Na2HfPdO5(010) (space group #13), from the bulk band edges
functional: ML-r2SCAN
ionisation energy: 4.99 eV

Ni2GaAlS5(0001) (space group #164), from the bulk band edges
functional: ML-r2SCAN
ionisation energy: 5.48 eV

KGdSe2(10-11) (space group #166), from the bulk band edges
functional: ML-r2SCAN
ionisation energy: 4.63 eV

B2OS2 (space group P4/nmm), (101) surface, from the bulk band edges
functional: ML-HSE06
ionisation energy: 6.89 eV

YCuI4 (space group C2/m), (100) surface, from the bulk band edges
functional: ML-HSE06
ionisation energy: 6.23 eV

PbSe(111) (space group #63), from the bulk band edges
functional: ML-r2SCAN+rVV10
ionisation energy: 4.97 eV

CaAl2HfO6 (space group Pbca), (100) surface, from the bulk band edges
functional: ML-r2SCAN+U
ionisation energy: 6.29 eV

MgTe(10-12) (space group #181), from the bulk band edges
functional: ML-r2SCAN+rVV10
ionisation energy: 5.66 eV

Na4Ag2Se (space group I-42d), (110) surface, from the bulk band edges
functional: ML-HSE06
ionisation energy: 3.21 eV

Ba2Y(CO3)3F(100) (space group #11), from the bulk band edges
functional: ML-r2SCAN
ionisation energy: 6.06 eV

ordered LiMg0.5Cd0.5P(001) (space group #115), from the bulk band edges
functional: ML-r2SCAN
ionisation energy: 3.76 eV

Ag3PS4(11-1) (space group #15), from the bulk band edges
functional: ML-r2SCAN
ionisation energy: 5.52 eV

Ca2ZnAsP(130) (space group #36), from the bulk band edges
functional: ML-r2SCAN+rVV10
ionisation energy: 3.43 eV

BiHfTaO6(120) (space group #33), from the bulk band edges
functional: ML-r2SCAN
ionisation energy: 6.81 eV

alpha-Zr2N2S(01-11), from the bulk band edges
functional: ML-r2SCAN
ionisation energy: 5.17 eV

Mg3CdRhF11(11-20) (space group #148), from the bulk band edges
functional: ML-r2SCAN
ionisation energy: 7.94 eV

Bi6TeO12 (space group R-3), (11-20) surface, from the bulk band edges
functional: ML-r2SCAN
ionisation energy: 5.13 eV

Na2Si2O5(10-2) (space group #14), from the bulk band edges
functional: ML-HSE06
ionisation energy: 7.58 eV

Mg11As4Se5(107) (space group #119), from the bulk band edges
functional: ML-r2SCAN
ionisation energy: 5.18 eV

BaSn3O4(02-21) (space group #160), from the bulk band edges
functional: ML-r2SCAN
ionisation energy: 4.35 eV

Ba3Ga2As4(101) (space group #62), from the bulk band edges
functional: ML-HSE06
ionisation energy: 3.13 eV

KHSi2O5(101) (space group #62), from the bulk band edges
functional: ML-r2SCAN
ionisation energy: 6.55 eV

Ba4PdP2(110) (space group #122), from the bulk band edges
functional: ML-r2SCAN
ionisation energy: 2.73 eV

Li2GeS3(010) (space group #36), from the bulk band edges
functional: ML-r2SCAN
ionisation energy: 6.37 eV

Y8Al7RhO24(01-1) (space group #2), from the bulk band edges
functional: ML-HSE06
ionisation energy: 6.49 eV

ZnGaON(10-17) (space group #166), from the bulk band edges
functional: ML-r2SCAN
ionisation energy: 5.73 eV

Zn4SiN4(112) (space group #82), from the bulk band edges
functional: ML-HSE06
ionisation energy: 5.51 eV

Be7C2N2 (space group R3m), (10-11) surface, from the bulk band edges
functional: ML-HSE06
ionisation energy: 4.06 eV

MgSb2 (space group P21/c), (010) surface, from the bulk band edges
functional: ML-HSE06
ionisation energy: 4.85 eV

Tl2SnAs2S6 (space group P-3), (0001) surface, from the bulk band edges
functional: ML-r2SCAN+rVV10
ionisation energy: 5.19 eV

cubic Rb2KFeF6(331), from the bulk band edges
functional: ML-r2SCAN+U
ionisation energy: 6.48 eV

BiCoO3(001) (space group #54), from the bulk band edges
functional: ML-HSE06
ionisation energy: 6.72 eV